These calculated values have been blurred a little, so none is exact

{"formula": "β-Ga2O3", "case": "In on Ga's site next to interstitial O", "xc": "approximate HSE06", "binding energy (positive if they attract) (between neutral defects) [eV]": -0.43}
{"formula": "monoclinic HfO2", "sg": "P21/c", "case": "single C atom replacing O paired with the C_O substitutional defect at nearest-neighbour distance", "xc": "approximate HSE06", "remark": "C_O–C_O(+6) may not be converged; a level of C_O–C_O may be missing", "binding energy of the pair in charge state +6 [eV]": 2.33}
{"formula": "α-quartz SiO2", "case": "nearest-neighbor pair of Zr at a Si site and Zr substituting for Si", "xc": "approximate HSE06", "binding energy (Fermi level at the valence band's top) [eV]": 0.32}